These calculated values have been blurred a little, so none is exact

crystal & symmetry & system & functional & remark & result \\
\hline
Ni & Fm-3m & B migration by the interstitial mechanism, fcc & approximate r2SCAN & - & hopping barrier for long-range diffusion (in all three dimensions) 1.09 eV \\
beta-Ga2O3 & C2/m & In on the Ga sublattice immediately neighbouring the S_O substitutional defect & approximate HSE06 & - & binding energy associated with In_Ga(0) + S_O(+2) → In_Ga–S_O(+2) -0.23 eV \\
SiC & P63mc & N(C) diffusing via V(C) in the -1 charge state, 4H & approximate HSE06 & - & long-range migration barrier (within the (0 0 1) plane) 3.97 eV \\
monoclinic HfO2 & P21/c & Al at a site normally held by Hf paired with Ta occupying one Hf site at nearest-neighbour distance & approximate HSE06 & - & reaction energy gain for Al_Hf(-1) + Ta_Hf(+1) → Al_Hf–Ta_Hf(0) -0.14 eV \\
α-quartz SiO2 & P3221 & hydrogen atom at an interstitial site beside a hydrogen atom at an interstitial site & approximate HSE06 & H_i–H_i(+2) is lower with its parts further apart & binding energy (positive if they attract) (H_i(+1) + H_i(+1) → H_i–H_i(+2)) -1.51 eV \\
α-Al2O3 & - & single C atom replacing O directly beside Ge on the Al sublattice & approximate HSE06 & - & complex binding energy for total charge -1 2.92 eV \\
wurtzite GaN & - & In atom occupying a Ga site beside In in place of one Ga atom & approximate HSE06 & - & binding energy for all-neutral constituents 0.1 eV \\
monoclinic ZrO2 & - & Cl on O's site next to Sr on Zr's site & approximate HSE06 & - & +4/+3 thermodynamic level (from VBM) 0.83 eV \\
anatase TiO2 & - & nearest-neighbor pair of Y substituting for Ti and Y in place of one Ti atom & approximate HSE06 & the host may rearrange around Y_Ti–Y_Ti(+1); the host may rearrange around Y_Ti(+1) & binding energy (attraction positive) for Y_Ti(0) + Y_Ti(+1) → Y_Ti–Y_Ti(+1) 0.05 eV \\
HfZrO4 & Pc & first-neighbour pair formed by the O vacancy and La on the Zr sublattice, an ordered alloy & approximate HSE06 & - & transition level above valence band (+2/+1) 0.67 eV \\
wurtzite AlN & - & N at an interstitial site as a nearest neighbour of the B-on-Al substitution & approximate HSE06 & - & defect-pair binding energy for B_Al(0) + N_i(0) → B_Al–N_i(0) 1.37 eV \\
wurtzite ZnO & P63mc & complex of Al on the Zn site and a Mg_Zn substitution & approximate HSE06 & - & binding energy of the complex formed via Al_Zn(+1) + Mg_Zn(0) → Al_Zn–Mg_Zn(+1) 0.01 eV \\
h-BN & P63/mmc & Mg on B's site next to Si on B's site & approximate HSE06 & the host may rearrange around Mg_B–Si_B(-1) & ε(0/-1) referenced to the valence band edge 4.06 eV \\
zinc-blende GaAs & - & substitutional Se on the As site next to H at an interstitial site & approximate HSE06 & - & binding energy (positive if they attract) (between neutral defects) 1.88 eV \\
diamond cubic Si & Fd-3m & C_Si-V_Si complex & approximate HSE06 & - & binding energy of the 0 complex 0.33 eV \\
cubic Y2O3 & Ia-3 & Zr replacing an Y atom paired with a missing Y atom & approximate HSE06 & the host may rearrange around Zr_Y–v_Y(+1) & +1/-2 level relative to the VBM 1.39 eV \\
β-Si3N4 & - & complex of Si at a N site and a H_i interstitial & approximate HSE06 & - & binding energy (positive if they attract) (Fermi level at the conduction band's bottom) 0 eV \\